Machine-learning estimates, not calculations

{"formula": "V3Sn(111) [Pm-3n]/LaSn3(111) [Pm-3m] interface", "xc": "ML-predicted r2SCAN+rVV10", "W_sep [J m⁻²]": 2.8}
{"formula": "P-3m1 ZrTe2(0001) on R-3m RbSmS2(11-20)", "xc": "ML-predicted r2SCAN+rVV10", "remark": "this method failed a lab check: work of separation", "W_sep [J m⁻²]": 0.3}
{"formula": "ZnCr2O4(100) [Fd-3m]/CuCrO2(1-102) [R-3m] interface", "xc": "ML-predicted r2SCAN+rVV10", "W_sep [J m⁻²]": 1.5}
{"formula": "InAs(110) [F-43m]/HfS2(0001) [P-3m1] interface", "xc": "ML-predicted r2SCAN+rVV10", "W_sep [J m⁻²]": 0.2}
{"formula": "BaTe3(001) [P-421m]/BN(100) [F-43m] interface", "xc": "ML-predicted r2SCAN+rVV10", "W_sep [J m⁻²]": 0.6}
{"formula": "Pm-3n W(110) on R-3m LiPb(11-20)", "xc": "ML-predicted r2SCAN+rVV10", "W_sep [J m⁻²]": 2.4}
{"formula": "FeCo(110) [Pm-3m]/YB4(100) [P4/mbm] interface", "xc": "ML-predicted r2SCAN+rVV10", "W_sep [J m⁻²]": 2.6}
{"formula": "Pt(100) [Fm-3m]/ZnSe(100) [F-43m] interface", "xc": "ML-predicted r2SCAN+rVV10", "remark": "this method failed a lab check: work of separation", "W_sep [J m⁻²]": 2.5}
{"formula": "ZrN(100) [Fm-3m]/Mo3Si(110) [Pm-3n] interface", "xc": "ML-predicted r2SCAN+rVV10", "W_sep [J m⁻²]": 3.2}
{"formula": "TiB(001) [Pnma]/AcH2(110) [Fm-3m] interface", "xc": "ML-predicted r2SCAN+rVV10", "W_sep [J m⁻²]": 1.7}
{"formula": "Sn(100) [I41/amd]/BaZnOS(010) [Cmcm] interface", "xc": "ML-predicted r2SCAN+rVV10", "remark": "this method failed a lab check: work of separation", "W_sep [J m⁻²]": 0.5}
{"formula": "C2/c Cu6Sn5(001) on Cmcm YSi(001)", "xc": "ML-predicted r2SCAN+rVV10", "W_sep [J m⁻²]": 2.1}